Crystal	Space group	Case	Functional	Remark	Result
LiPtGa2	Fm-3m	-	ML-DFT-r2SCAN	-	resistivity ρ at 300 K 11.2 μΩ-cm
CoSi$_2$(111)/ML MoSSe (Se side down) junction	-	-	ML-r²SCAN+rVV10 with HSE06 band edges	this method failed a lab check	n-type barrier height 1.41 eV
K$_3$Cd$_2$RhO$_6$	C2/m, #12	-	ML-DFT-HSE06	-	estimated E$_{gap}$ 1.20 eV
amorphous Zn$_{28.4}$B$_{9.3}$Zr$_{6.7}$O$_{55.7}$	-	-	ML-r²SCAN+rVV10	a learned potential made the glass	E 91 GPa
HfTe$_2$/ML SnS junction	-	-	ML-r²SCAN+rVV10	-	unrelaxed work of separation W$_{sep}$ 0.30 J/m^2
Ta$_2$Cr	I4/mmm, #139	-	ML-PBEsol + spin-orbit coupling	-	resistivity ρ at 300 K 14.4 μΩ-cm
Sr$_8$NiAu$_2$	C2/m, #12	-	ML-DFT-r2SCAN	-	formation enthalpy -0.26 eV per atom
BaZrSi3O9	P-6c2	Ba migration by the interstitial mechanism, charge: 2, path: the easiest	ML-HSE06 on a learned potential's paths	-	diffusion barrier 2.90 eV